Values estimated by a neural network for possibly hypothetical materials (not first-principles results)

When rhombohedral K₂Cu₃O₂I (R3̄m) (300 K) is calculated with ML-r2SCAN, the isochoric heat capacity is 1.59 MJ/(m³ K).
When tetragonal NaAuO₂ (sodium aurate) (P4/nmm) (300 K) is calculated with ML-r²SCAN+rVV10, the isochoric heat capacity is 2.48 MJ/(m³ K).